ML-r2SCAN gives Al2Cu2RhW (space group R-3m) a formation energy from the elements of -0.3 eV atom⁻¹.

ML-RPBE predicts that the (0001) face of TmO2V9 (space group P321) has a RPBE ΔE_ads(*O) of -2.4 eV.

ML-r2SCAN predicts that amorphous Al42Si33Y20Ti5 oxide (remark: a learned potential made the glass) has an estimated E_gap (incl. tail states) of 3.6 eV.

ML-r2SCAN+rVV10 with HSE06 band edges predicts that Fm-3m Cu(111) on P-421m BaSe3(100) (remark: this method failed a lab check) has a Schottky barrier height for electrons of 0.9 eV.

ML-r2SCAN predicts that Au deposited on GaN(000-1) has an interface energy E_int of 1.1 J m⁻².

ML-r2SCAN predicts that FeCu4NiSn6 (space group Cmc21) has a ħω_p of 3.5 eV.

ML-r2SCAN0 gives MgF2 (space group Fm-3m) a formation energy from the elements of -3.7 eV atom⁻¹.

ML-r2SCAN gives CaMgIn2 (space group P4/mmm) a bulk modulus of 42 GPa.

ML-r2SCAN with HSE06 band edges predicts that the point defect H(i) in MgSn2O5 (space group Cmcm) (remark: further charges may be stable) has a (+/0) thermodynamic transition level above the valence band edge of 3.6 eV.

ML-r2SCAN+rVV10 with HSE06 band edges gives I-43d Bi4Ge3O12(100) on F-43m YNiBi(110) a valence-band edge of Bi4Ge3O12 above that of YNiBi of -3.1 eV.

ML-DD-RSH-CAM predicts that F on O's site in C20H14O2 (space group P-1) (remark: further charges may be stable) has a (+/0) thermodynamic transition level above the valence band edge of 1.8 eV.

ML-HSE06 + SOC predicts that a MgS/Al0.875Ga0.125As0.75Sb0.25 heterostructure, pseudomorphic on Al0.875Ga0.125As(001) (remark: this method failed a lab check) has a valence-band edge of MgS above that of Al0.875Ga0.125As0.75Sb0.25 of -2.5 eV.

ML-r2SCAN gives amorphous SiO2/HfO2 with a mixed-oxide dipole layer (50% Hg, 50% Mo) (remark: a learned potential made the glass; this method failed a lab check; the HfO2 is largely crystalline) a ΔV_th of -0.66 V.

ML-r2SCAN+rVV10 gives a-Zr-Bi-O (cation ratio Zr:Bi = 61:39) (remark: a learned potential made the glass) a Young's modulus of 89 GPa.

ML-r2SCAN+rVV10 gives amorphous indium-silicon-tellurium-sulfur (10 at.% In, 20 at.% Si, 9 at.% Te and 61 at.% S) (remark: a learned potential made the glass) a Young's modulus of 17 GPa.

ML-r2SCAN+D4 predicts that In3C8 (space group P-3m1) has an estimated VBM–CBM gap of 0.0 eV.

ML-HSE06 + SOC predicts that AlAs/Al0.0625Ga0.9375Sb on GaSb(001) (remark: this method failed a lab check) has a conduction-band edge of Al0.0625Ga0.9375Sb above that of AlAs of 0.2 eV.

ML-r2SCAN predicts that the (110) face of Ba2Mg3Si2N6 (space group C2/m) has an ionization potential of 2.3 eV.

ML-r2SCAN+rVV10 with HSE06 band edges gives I-42d ZnGeP2(100) on top of I4_1/a SrMoO4(001) a valence-band edge of ZnGeP2 above that of SrMoO4 of 3.7 eV.

ML-r2SCAN with hybrid band edges predicts that a-Hf0.6Sc0.4O1.1N0.47 deposited on Ge (remark: a learned potential made the glass; this method failed a lab check) has a conduction band offset (Hf0.6Sc0.4O1.1N0.47 relative to Ge) of 2.0 eV.

ML-r2SCAN+rVV10 gives a Pm-3m ScAl3(100)/I4_1/amd BaCu2O2(001) stack (remark: this method failed a lab check) a work of separation W_sep of 2.2 J m⁻².

ML-r2SCAN+rVV10 with HSE06 band edges gives S on Ge's site in SnGeS3 (space group P21/c) (remark: further charges may be stable) an acceptor ionization energy (0/-) of 0.8 eV.

ML-r2SCAN gives Sc4SbAsTe2 (space group P2/m) an elastic shear modulus of 45 GPa.

ML-r2SCAN predicts that Li4Ca3Ti2N6 (space group C2/c) has a bulk modulus of 94 GPa.

ML-HSE06 + SOC predicts that an InGaAs (56.25% In)/InAlP (75% In) heterostructure, pseudomorphic on GaAs(001) (remark: this method failed a lab check) has a valence-band edge of In0.5625Ga0.4375As above that of In0.75Al0.25P of 0.7 eV.

ML-r2SCAN gives La2MgSnO6 (space group P2_1/c) a conduction-band effective mass of 0.7 mₑ.

ML-HSE06 predicts that amorphous arsenic-antimony-tellurium (20 at.% As, 23 at.% Sb and 57 at.% Te) (remark: a learned potential made the glass) has an estimated bandgap energy with band tails omitted of 1.2 eV.

ML-r2SCAN+rVV10 predicts that a C2/c Y2GeO5(20-1)/P6_3mc CdS(10-10) stack (remark: this method failed a lab check) has a work of separation W_sep of 0.8 J m⁻².

ML-r2SCAN predicts that the (01-12) face of Na6LaSb3 (space group R-3m) has an E_surf of 0.4 J m⁻².

ML-r2SCAN predicts that the point defect Vac(Ni)[0] in Ni5Ag4Si4 (space group P-43m) (Ni-rich conditions) has an E_f of 0.7 eV.

ML-r2SCAN gives crystalline CdTi on amorphous ZrO2 (remark: a learned potential made the glass; this method failed a lab check) an effective work function (EWF) of 3.6 eV.

ML-HSE06 gives Eu3Zr(PN4)4 (space group Cm) an estimated VBM–CBM gap of 0.5 eV.